monoclinic Cs₂YbP₂S₇ in C2/m, No. 12 / ML-r2SCAN+rVV10 / energy of cohesion 3.88 eV atom⁻¹
trigonal ordered NaSbSe₀.₅S₁.₅ in P3m1, No. 156 / ML-r2SCAN / energy of cohesion 3.08 eV atom⁻¹
tetragonal Ti₂NbCu₉ in P4/mmm, No. 123 / ML-r2SCAN / energy of cohesion 4.27 eV atom⁻¹
Yb2AuZn3 in Fmmm / ML-r2SCAN / energy of cohesion 2.54 eV atom⁻¹